Machine-learning estimates, not calculations

At the estimated r2SCAN+rVV10 level, the Pm$\bar{3}$m ScPt$_3$(110)/R$\bar{3}$m KYS$_2$(10$\bar{1}$4) interface (remark: this method failed a lab check: work of separation) shows a work of interfacial separation of 1.8 J m-2. According to estimated r2SCAN+rVV10, the Pm$\bar{3}$m ScAl$_3$(111)/P6$_3$/mmc V$_2$AlC(0001) interface has a work of interfacial separation of 4.5 J m-2.